| crystal | functional | remark | work of separation (WoS) [J/m2] |
|---|---|---|---|
| Pn-3m Cu2O(110) on P-4m2 ScAlSb2(100) [zincblende (110)] | ML-r2SCAN+rVV10 | this method failed a lab check | 1.96 |
| film of KMgF3(100) (Pm-3m) on MoTe2(001) (P2_1/m) | ML-r2SCAN+rVV10 | this method failed a lab check | 0.34 |
| film of La2Pd2O5(110) (P4_2/m) on CuInS2(110) (I-42d) | ML-r2SCAN+rVV10 | this method failed a lab check | 1.18 |
| film of ZnGeAs2(100) (I-42d) on GaAs(100) (F-43m) | ML-r2SCAN+rVV10 | this method failed a lab check | 2.08 |
| film of ScAl3(110) (Pm-3m) on GaGeTe(0001) (R-3m) | ML-r2SCAN+rVV10 | this method failed a lab check | 0.66 |
| film of LaSe(100) (Fm-3m) on NbC(100) (Fm-3m) | ML-r2SCAN+rVV10 | this method failed a lab check | 1.31 |
| film of FeCo(110) (Pm-3m) on HfO2(111) (Fm-3m) | ML-r2SCAN+rVV10 | this method failed a lab check | 1.42 |
| film of PbI2(0001) (P6_3mc) [4H polytype] on KPrTe2(0001) (R-3m) | ML-r2SCAN+rVV10 | this method failed a lab check | 0.17 |
| film of Al2Ge2O7(110) (C2/c) on Al2O3(01-12) (R-3c) | ML-r2SCAN+rVV10 | this method failed a lab check | 1.58 |
| I-42d CuGaTe2(110) on P63/mmc WSe2(0001) | ML-r2SCAN+rVV10 | this method failed a lab check | 0.24 |
| Pnma TiSi(210) on Cmcm Ta3N5(110) | ML-r2SCAN+rVV10 | this method failed a lab check | 1.83 |
| film of CuAlS2(110) (I-42d) on Al4C3(0001) (R-3m) | ML-r2SCAN+rVV10 | this method failed a lab check | 0.60 |
| film of Mo2N(001) (I4_1/amd) on Bi2GeTe4(0001) (R-3m) | ML-r2SCAN+rVV10 | this method failed a lab check | 1.41 |
| film of W(100) (Im-3m) on RbErO2(0001) (R-3m) | ML-r2SCAN+rVV10 | this method failed a lab check | 0.38 |
| P63/mmc PdTe(10-10) on I-42d MgSiAs2(001) | ML-r2SCAN+rVV10 | this method failed a lab check | 1.18 |
| film of ScNiBi(110) (F-43m) on Nb5Se4(110) (I4/m) | ML-r2SCAN+rVV10 | this method failed a lab check | 1.35 |